Estimates from a network trained on simulations for real and hypothetical materials.

At the ML-r2SCAN+rVV10 level, RuAl2(111) with a TiW(100) [bcc (100)] overlayer (remark: this method failed a lab check) shows a work of separation of 3.8 J/m².

At the ML-r2SCAN+rVV10 with HSE06 band edges level, Pm-3m RuAl(110) on P63/m Si3N4(10-10) (remark: this method failed a lab check) shows an electron barrier of 3.7 eV.

At the ML-r2SCAN+rVV10 level, Ag13Ge40Se8Te39 glass (remark: a learned potential made the glass) shows a formation energy of 0.0 eV/atom.

At the ML-r2SCAN with HSE06's shift level, Hf0.48Zr0.31Al0.21OxNy glass (N/(N+O) = 0.5) (remark: a learned potential made the glass; this method failed a lab check) shows a predicted Tauc gap of 3.2 eV.

At the ML-r2SCAN level, the K2GeSe3(010) surface (P21/c) shows a surface energy of 0.2 J/m².

At the ML-r2SCAN level, Cs2Mo5O16 (C2/c) shows a formation energy of -2.2 eV per atom.

At the ML-r2SCAN+rVV10 level, C13H8FTcO3 (P21) shows a hole mass of 17 m_e.

At the ML-r2SCAN+rVV10 level, the Ti6CN3(01-15) surface (R3) shows a surface energy of 2.8 J/m².

According to ML-r2SCAN, Mg2B4Se13 (P42/mbc) has an electron effective mass of 1.0 electron masses.

According to ML-r2SCAN+rVV10 with HSE06 band edges, a VN(100)/CsPbF3(100) stack (remark: this method failed a lab check) has an electron barrier of 0.6 eV.

According to ML-r2SCAN+rVV10, KAgThSe3 (Cmcm) has a predicted band gap of 2.3 eV.

According to ML-r2SCAN+rVV10, Si0.55C0.4B0.05 glass (2.629 g/cc) (remark: a learned potential made the glass) has a Young's modulus of 223 GPa.

According to ML-r2SCAN+rVV10, quasi-harmonic to first order, Ag2CdGeSe4 (I-4) has a mean linear thermal expansion at 300 K by r2SCAN of 5 10⁻⁶/K.

According to ML-r2SCAN, the Li2Cd3Ga2S2Cl6(010) surface (C2/c) has a surface energy of 0.2 J/m².

At the ML-r2SCAN level, Ti3Lu/HfSiO4 (remark: a learned potential made the glass; this method failed a lab check) shows an effective work function of 3.8 eV.

According to ML-r2SCAN, Al0.53Y0.32Si0.15O1.575 glass (remark: a learned potential made the glass) has a static dielectric constant of 11.

According to ML-r2SCAN, HfZr2 (P-62m) has a phonon-limited resistivity at 300 K of 37 μΩ cm.

According to ML-r2SCAN, non-crystalline B19Fe69Ta7W5 (remark: a learned potential made the glass) has a density of 9.3 g/cm³.

According to ML-r2SCAN, quasi-harmonic to first order, Hf5Se3N2 (R-3m) has a mean linear thermal expansion at 300 K by r2SCAN of 9 10⁻⁶/K.

According to ML-RPBE, the ScCrS2(0001) surface (P-6m2) has an adsorption energy of COOH by RPBE of -1.3 eV.

According to ML-HSE06 + SOC, an InAs0.875Sb0.125/In0.25Al0.375Ga0.375Sb heterostructure, pseudomorphic on GaSb(110) (remark: this method failed a lab check) has an electron barrier from the first layer into the second of 1.2 eV.

According to ML-r2SCAN+rVV10, the Ta(111)/monolayer WSSe (S side down) contact has a unrelaxed work of separation of 2.2 J/m².

At the ML-r2SCAN+rVV10 level, Im-3m Li(110) on R-3c In5Cl9(11-20) (remark: this method failed a lab check) shows a work of separation of 1.5 J/m².

According to ML-r2SCAN, K2ZrGe3O9 (P63/m) has an electron effective mass of 0.5 electron masses.

At the ML-r2SCAN level, Si2Ag4B11S5 (P-1) shows a static dielectric constant of 9.

According to ML-r2SCAN+rVV10, bilayer SnI2 (remark: this method failed a lab check) has a work of separation of 0.19 J/m².

At the ML-r2SCAN level, Zr0.61Sc0.23Ta0.16O1.965 glass (remark: a learned potential made the glass) shows a static dielectric constant of 23.

At the ML-r2SCAN level, the (102) surface of Zn2SiTe4 (I-42m) shows a surface energy of 0.3 J/m².

At the ML-r2SCAN level, Mg2CaMoO6 (P21/c) (remark: without LO-TO splitting) shows a highest zone-center phonon of 810 cm⁻¹.

According to ML-r2SCAN, Ti2AsTe (P63/mmc) has a phonon-limited resistivity at 300 K of 45 μΩ cm.

At the ML-HSE06 + SOC level, In0.125Al0.0625Ga0.8125As/Al0.75Ga0.25As0.1875Sb0.8125 on InP(001) (remark: this method failed a lab check) shows an electron barrier from the first layer into the second of 0.7 eV.

According to ML-r2SCAN, In12O23 (Cm) has a predicted band gap of 1.4 eV.